ML-r2SCAN+rVV10 shifted to the HSE06 gap gives Cs₃KNp₂Te₆ (C2/m) an estimated energy difference ΔE (absorption onset minus band gap) of 0.09 eV.

ML-r2SCAN+U+rVV10 shifted to the HSE06 gap predicts that Ti3Tl10V2Cl24 (R-3m) has an estimated energy difference ΔE (absorption onset minus band gap) of 0.21 eV.

ML-r2SCAN+U shifted to the HSE06 gap predicts that ZnIn₂VO₆ (P1) has an estimated energy difference ΔE (absorption onset minus band gap) of 0.20 eV.

ML-r2SCAN+rVV10 shifted to the HSE06 gap predicts that Eu₈(CN)(CN₂)₃I₉ (P3m1) has an estimated energy difference ΔE (absorption onset minus band gap) of 0.07 eV.

ML-r2SCAN+U shifted to the HSE06 gap gives NiFeSi₂O₆ (C2/c) an estimated energy difference ΔE (absorption onset minus band gap) of 0.28 eV.

ML-r2SCAN shifted to the HSE06 gap predicts that K₂GaP₄O₁₂ (Cc) has an estimated energy difference ΔE (absorption onset minus band gap) of 0.25 eV.

ML-r2SCAN shifted to the HSE06 gap predicts that Sr₄PbThO₈ (I-42m) has an estimated energy difference ΔE (absorption onset minus band gap) of 0.46 eV.

ML-r2SCAN+U shifted to the HSE06 gap predicts that Y₃Hg₂Mo₃O₁₅ (Pca2₁) has an estimated energy difference ΔE (absorption onset minus band gap) of 0.31 eV.